Formula & Space group & Theory & Remark & Result \\
\hline
Li₂₈H₂₂O₄ & P1̄ & ML-r²SCAN+rVV10 & - & estimated VBM–CBM gap 2.89 eV \\
K5Pb3AuI12 & Pm & ML-HSE06+D3 & - & estimated VBM–CBM gap 2.70 eV \\
K0.5Na0.5NbO3/NaNbO3 on Sr0.5Pb0.5Zr0.25Ti0.75O3(001) & - & an ML model of a dielectric-dependent hybrid with spin–orbit coupling & this method failed a lab check & CBO (second layer relative to the first layer) 0.19 eV \\
SrNbVO₆ & P2₁2₁2₁ & ML-DFT-HSE06 & - & electronic contribution to the dielectric constant 4.13 \\
monolayer HfS2 on Rh(111) & - & ML-r²SCAN+rVV10 with HSE06 band edges & this method failed a lab check & ΦBn 0.55 eV \\
P6₃/mmc BN(0001) deposited on P4̄m2 Ga₂AsP(112) [zincblende (110)] & - & ML-r²SCAN+rVV10 & this method failed a lab check & ideal work of separation 0.27 J/m^2 \\
ThCoGa & P-62m & ML-PBEsol with spin–orbit coupling & - & room-temperature resistivity 57 μΩ-cm \\
Ca3LaRh & C2/m & ML-DFT-r2SCAN & - & B0 24.0 GPa \\
Bi4As3 & R-3m & ML-DFT-r2SCAN & - & unscreened plasma frequency ωp from the r²SCAN functional 3.48 eV \\
Zr4PtIr4 & C2/m & ML-DFT-r2SCAN & - & room-temperature resistivity 38.7 μΩ-cm \\
Y₄RhAl₃ & Pmm2 & ML-DFT-r2SCAN & - & ħω_p 2.87 eV \\
Zr₆InSr₂ & P6̄2m & ML-DFT-r2SCAN & - & estimated VBM–CBM gap 0.00 eV \\